HfGe2/ZnO (0001) metal-semiconductor junction by ML-r2SCAN meta-GGA → energy per unit interface area -2.9 J/m²
NiP/InP (001) metal-semiconductor junction by ML-r2SCAN meta-GGA → energy per unit interface area 1.1 J/m²
VFe/CdS (0001) metal-semiconductor junction by ML-r2SCAN meta-GGA → energy per unit interface area 0.8 J/m²
Pd5B2 on ZnSe(110) by ML-r2SCAN meta-GGA → energy per unit interface area 1.0 J/m²